Estimated by a model fitted to DFT

surrogate r2SCAN+rVV10 run on Fm-3m Ca(100) on Fm-3m ScS(100) finished: work of separation (WoS) = 0.8 J/m²
surrogate r2SCAN+rVV10 run on film of C2/m Ni3Sn4(001) on Pm-3m SrMg(111) finished: work of separation (WoS) = 1.8 J/m²
surrogate r2SCAN+rVV10 run on film of Cmcm VB(010) on I-42d CdGeAs2(101) (remark: this method failed a lab check: work of separation) finished: work of separation (WoS) = 2.6 J/m²
surrogate r2SCAN+rVV10 run on film of Pm-3m NbIr3(110) on Cmcm DyCl3(010) (remark: this method failed a lab check: work of separation) finished: work of separation (WoS) = 1.1 J/m²
surrogate r2SCAN+rVV10 run on Fddd TiSi2(111) on Pm-3m VTc(111) finished: work of separation (WoS) = 5 J/m²
surrogate r2SCAN+rVV10 run on Pm-3m TiRu(110) on Pnnm NiSb2(101) finished: work of separation (WoS) = 2.7 J/m²
surrogate r2SCAN+rVV10 run on film of P63mc BeO(0001)B on P63/mmc MoTe2(0001) finished: work of separation (WoS) = 0.4 J/m²
surrogate r2SCAN+rVV10 run on P63/mmc Cr2AlC(0001) on Fd-3m MgIn2S4(100) (remark: this method failed a lab check: work of separation) finished: work of separation (WoS) = 2.6 J/m²
surrogate r2SCAN+rVV10 run on Cmcm ScGe2(010) on R-3m RbLuO2(0001) (remark: this method failed a lab check: work of separation) finished: work of separation (WoS) = 0.5 J/m²
surrogate r2SCAN+rVV10 run on B-ended TiB2(0001) covered by Cd(0001) (remark: this method has passed no lab check, and failed one on pairs that react) finished: interfacial cleavage energy = 2.1 J/m²
surrogate r2SCAN+rVV10 run on Cmcm HfSi2(010) on Pm-3n V3Sb(111) finished: work of separation (WoS) = 4 J/m²
surrogate r2SCAN+rVV10 run on film of P63/mmc Ta4AlC3(0001) on I4/mmm In(101) finished: work of separation (WoS) = 3.1 J/m²
surrogate r2SCAN+rVV10 run on film of Cmcm Hf3AlN(021) on Pm-3m SmRh(110) finished: work of separation (WoS) = 3.1 J/m²
surrogate r2SCAN+rVV10 run on film of Pnma TiSi(210) on I4/mcm V5Si3(101) finished: work of separation (WoS) = 3.5 J/m²
surrogate r2SCAN+rVV10 run on film of P63/mmc Zr(0001) on Fm-3m Cs2ZrCl6(111) (remark: this method failed a lab check: work of separation) finished: work of separation (WoS) = 0.6 J/m²
surrogate r2SCAN+rVV10 run on film of Fm-3m Al(100) on Fd-3m Lu2Ti2O7(100) (remark: this method failed a lab check: work of separation) finished: work of separation (WoS) = 1.3 J/m²
surrogate r2SCAN+rVV10 run on R-3m Bi4Se3(0001) on Fm-3m NiSi2(110) finished: work of separation (WoS) = 0.7 J/m²
surrogate r2SCAN+rVV10 run on film of I-42d CuInTe2(001) on Pnnm In4Te3(010) finished: work of separation (WoS) = 0.6 J/m²
surrogate r2SCAN+rVV10 run on film of F-43m ZnS(110) on F-43m CuI(110) finished: work of separation (WoS) = 0.2 J/m²
surrogate r2SCAN+rVV10 run on film of Pm-3m TaIr3(111) on C2/m Nb6C5(11-1) finished: work of separation (WoS) = 3.9 J/m²
surrogate r2SCAN+rVV10 run on film of Fm-3m Ag(110) on F-43m CdSe(111)A (remark: this method failed a lab check: work of separation) finished: work of separation (WoS) = 1 J/m²
surrogate r2SCAN+rVV10 run on film of P63/mmc RhTe(10-10) on R-3m Ti5Al2C3(0001) finished: work of separation (WoS) = 3.4 J/m²
surrogate r2SCAN+rVV10 run on film of Pnnm CuSe2(001) on Fddd Ag2SeO4(001) (remark: this method failed a lab check: work of separation) finished: work of separation (WoS) = 0.7 J/m²
surrogate r2SCAN+rVV10 run on film of P-3m1 CaCd2Sb2(0001) on Fm-3m ZrO2(111) finished: work of separation (WoS) = 0.5 J/m²
surrogate r2SCAN+rVV10 run on film of Fm-3m NdS(100) on F-43m CdS(100) (remark: this method failed a lab check: work of separation) finished: work of separation (WoS) = 1.2 J/m²
surrogate r2SCAN+rVV10 run on Pnma NiSi(001) on Cmc21 WP2(021) finished: work of separation (WoS) = 2.7 J/m²
surrogate r2SCAN+rVV10 run on film of P63/mmc Nb4AlC3(0001) on Immm K2PtS2(011) (remark: this method failed a lab check: work of separation) finished: work of separation (WoS) = 1.7 J/m²
surrogate r2SCAN+rVV10 run on film of Im-3m Li(100) on Pm-3m RuAl(110) finished: work of separation (WoS) = 2.3 J/m²
surrogate r2SCAN+rVV10 run on film of Fm-3m Rh2P(110) on P21/c Pt5Se4(001) finished: work of separation (WoS) = 1.8 J/m²
surrogate r2SCAN+rVV10 run on film of Pm-3m FeRh(110) on Pmn21 Te2SO7(110) (remark: this method failed a lab check: work of separation) finished: work of separation (WoS) = 1.8 J/m²
surrogate r2SCAN+rVV10 run on R-3m PtCoO2(01-12) on Fm-3m Rh(100) finished: work of separation (WoS) = 3 J/m²
surrogate r2SCAN+rVV10 run on P-6m2 WC(10-10) on P63/mmc RhTe(10-10) finished: work of separation (WoS) = 2.2 J/m²